# Neural-network predictions for known or invented materials (not calculations)

1. Bi1 Cl1 Pb1 S3 (C2/m, no. 12): ML-r2SCAN+rVV10 and r2SCAN electron Fröhlich coupling constant 1.57